Surrogate-model predictions

- P63/mmc BaAgP(0001)/P42/mnm ZnF2(100) interface: ML-predicted r2SCAN+rVV10 work of separation per unit area 0.6 J/m2
- P42/mnm RuO2(100)/Fm-3m LaSe(100) interface: ML-predicted r2SCAN+rVV10 work of separation per unit area 3.1 J/m2
- F-43m GaSb(100)/Immm RbO(001) interface: ML-predicted r2SCAN+rVV10 work of separation per unit area 0.3 J/m2
- Ti(0001)/TiSi(210) (FeB type) stack: ML-predicted r2SCAN+rVV10 (remark: this method has passed no lab check, and failed one on pairs that react) interface separation energy 3.8 J/m2
- Fm-3m PtIn2(111)/P63/mmc Be(0001) interface: ML-predicted r2SCAN+rVV10 work of separation per unit area 1.7 J/m2
- Cmmm BiTi8O7(010)/R-3c RhF3(10-14) interface: ML-predicted r2SCAN+rVV10 (remark: this method failed a lab check: work of separation) work of separation per unit area 3.2 J/m2
- P63/mmc ZrNi3(0001)/I4/mcm Zr2Ni(110) interface: ML-predicted r2SCAN+rVV10 work of separation per unit area 4.6 J/m2
- Fd-3m SrPd2(110)/P4mm BaTiO3(110) interface: ML-predicted r2SCAN+rVV10 (remark: this method failed a lab check: work of separation) work of separation per unit area 1.4 J/m2
- Pbcn W2C(010) on I-42d AgInSe2(110): ML-predicted r2SCAN+rVV10 (remark: this method failed a lab check: work of separation) work of separation per unit area 2.1 J/m2
- Immm Rb2PtS2(011)/Pmc21 AlGaN2(010) [wurtzite (10-10)] interface: ML-predicted r2SCAN+rVV10 work of separation per unit area 0.5 J/m2
- Fm-3m K2O(111)/F-43m ZnTe(111)A interface: ML-predicted r2SCAN+rVV10 work of separation per unit area 0.8 J/m2
- Na(110)/Mo-ended Mo3Si(001) (A15 type) stack: ML-predicted r2SCAN+rVV10 (remark: this method has passed no lab check, and failed one on pairs that react) interface separation energy 1.3 J/m2
- Fm-3m SnTe(110)/Fd-3m Ge(110) interface: ML-predicted r2SCAN+rVV10 work of separation per unit area 0.8 J/m2
- Fd-3m HfW2(111)/Fm-3m Co2FeAl(111) interface: ML-predicted r2SCAN+rVV10 work of separation per unit area 4.8 J/m2
- Ibam V6Si5(011)/P63/mmc Co(10-10) interface: ML-predicted r2SCAN+rVV10 work of separation per unit area 4.2 J/m2
- Fm-3m VN(100)/Im-3m Ta(100) interface: ML-predicted r2SCAN+rVV10 work of separation per unit area 3.9 J/m2
- I4/mcm Zr2Ni(110) on Pbcn Mo2C(010): ML-predicted r2SCAN+rVV10 work of separation per unit area 4.7 J/m2
- Pnma Ir2Si(100)/Pm-3m TiIr3(100) interface: ML-predicted r2SCAN+rVV10 work of separation per unit area 6 J/m2
- Fm-3m Cu(111)/Fm-3m LiCl(100) interface: ML-predicted r2SCAN+rVV10 (remark: this method failed a lab check: work of separation) work of separation per unit area 0.4 J/m2
- I4/mcm Ta2Ni(211) on P-3m1 Ag2F(01-11): ML-predicted r2SCAN+rVV10 work of separation per unit area 3.2 J/m2
- P63mc CdSe(11-20)/I41/a SrWO4(101) interface: ML-predicted r2SCAN+rVV10 work of separation per unit area 0.5 J/m2
- Pm-3m MgAg(110) on R-3m Y2C(0001): ML-predicted r2SCAN+rVV10 work of separation per unit area 2.1 J/m2
- Fd-3m ZrMo2(111)/Fm-3m KH(100) interface: ML-predicted r2SCAN+rVV10 (remark: this method failed a lab check: work of separation) work of separation per unit area 1.2 J/m2
- Pm-3m HfRu(110)/F-43m CuBr(110) interface: ML-predicted r2SCAN+rVV10 (remark: this method failed a lab check: work of separation) work of separation per unit area 1.9 J/m2